Estimates from a network trained on simulations for known or invented materials (not simulated directly)

Calculations on In0.5Al0.1875Ga0.3125As/In0.3125Al0.6875As0.875Sb0.125 grown on InP(001) with ML-HSE06 with spin–orbit coupling (remark: this method failed a lab check) yield a conduction band step from In0.5Al0.1875Ga0.3125As to In0.3125Al0.6875As0.875Sb0.125 of 0.58 eV.
Calculations on S on F's site in CaF2 in Pnma with ML-DFT-HSE06 (remark: further charges may be stable) yield an acceptor ionization energy (−/0) of 4.77 eV.
Calculations on CrNi5Pt6 in Immm with ML-DFT-r2SCAN yield an estimated energy gap of 0.00 eV.
With ML-HSE06 with spin–orbit coupling, we obtain for AlAs0.25P0.75/MgS0.5Se0.5 grown on GaAs0.9375P0.0625(110) (remark: this method failed a lab check) a conduction band step from AlAs0.25P0.75 to MgS0.5Se0.5 of 0.38 eV.
Calculations on LiAl2 in P63/mmc with ML-DFT-r2SCAN yield a resistivity ρ at 300 K of 10.2 micro-ohm cm.
With ML-r2SCAN+rVV10 with HSE06 band edges, we obtain for Im-3m Na(110) on P63/mmc Zr2N2S(0001) (remark: this method failed a lab check) an electron barrier height of -0.27 eV.
With ML-r2SCAN+rVV10, we obtain for PtSb(10-11) with an iron(100) overlayer (remark: this method failed a lab check) a work of separation W_sep of 3.18 J/m^2.
Calculations on Ge29Se40Si13Te18 glass with ML-r2SCAN+D3 (remark: a learned potential made the glass) yield a ΔE_f of -0.15 eV per atom.
With ML-RPBE, we obtain for the (001) surface of Mg3BeSe4 in I-42m a RPBE adsorption energy of C of 4.56 eV.
Calculations on Y8Sb3Te3AsPd in P3m1 with ML-DFT-HSE06 yield an estimated energy gap of 0.00 eV.
Calculations on FrRbTe in P4/nmm with ML-r2SCAN+rVV10 (remark: without LO-TO splitting) yield a highest optical phonon frequency at Γ of 107 cm^-1.
Calculations on rhenium(0001) on a lanthanum gallate (010) substrate with ML-r2SCAN+rVV10 (remark: this method failed a lab check) yield a work of separation W_sep of 2.50 J/m^2.
Calculations on the (10-1) surface of CsTlGa2Te3 in C2/m with ML-r2SCAN+rVV10 yield an ionisation energy of 4.21 eV.
With ML-r2SCAN+rVV10, we obtain for Cs7Tl14BAt7F17 in P-1 an elastic shear modulus of 6.4 GPa.
With ML-DFT-r2SCAN, we obtain for BaCaMg2Ag3Ge5 in R-3m a bulk modulus of 60 GPa.
Calculations on Ba3CrN4 in Pmn21 with ML-HSE06 with spin-orbit coupling where it matters, over all directions yield an electron effective mass m* of 1.41 m_0.